crystal, space group, method, result
La₂SrBr₈, "C2/m, #12", ML-r²SCAN+rVV10, mh 1.82 m_e
Zr₂SrNa₂SiS₇, "P1, #1", ML-r²SCAN, mh 1.30 m_e
LaSrGeTe₄, "P1̄, #2", ML-r²SCAN+rVV10, mh 0.92 m_e
CrS₂IO₈, "Cm, #8", ML-r²SCAN+U, mh 6.7 m_e
Sr₂CO₃Br₂, "P4/mbm, #127", ML-r²SCAN, mh 2.50 m_e
ZrLi₂Sr₂S₅, "C2/m, #12", "ML-r²SCAN, without spin-orbit coupling, averaged at 300 K, over all directions", avg. mh* 0.93 m_e
CdTa2O6, C2/c, ML-r²SCAN, mh 2.17 m_e
Al₂Be₃SiTe₂Se₂, "P2, #3", ML-r²SCAN+rVV10, mh 0.50 m_e
RbCdF3, Pm-3m, ML-r²SCAN, mh 1.11 m_e
In2NbI5Cl, I4mm, ML-r²SCAN+rVV10, mh 2.65 m_e
TlAsSeS, "Cc, #9", ML-r²SCAN+rVV10, mh 0.67 m_e
Tl₂Cu₂P₂S₆, "C2/m, #12", ML-r²SCAN+rVV10, mh 1.37 m_e